ML-r2SCAN+rVV10 predicts that a (0 1 3) slab of Hf$_{3}$C$_{2}$ (Immm) has a work function Φ of 3.5 eV.
ML-hybrid DFT (HSE06) gives a (1 0 0) slab of iron(III) oxide (Fe$_{2}$O$_{3}$) (Pbcn) (from the bulk band edges) an IP of 6.6 eV.
ML-DFT (r2SCAN) gives Ta$_{2}$Cu$_{12}$SiSn$_{10}$O$_{39}$ (Cmcm) (remark: without LO-TO splitting) a top zone-centre optical mode of 822 1/cm.
ML-DFT (r2SCAN) gives a neutral Si vacancy in yttrium disilicide (YSi$_{2}$) (Cmcm) (Si-rich) a defect formation enthalpy ΔH$_{f}$ of 0.5 eV.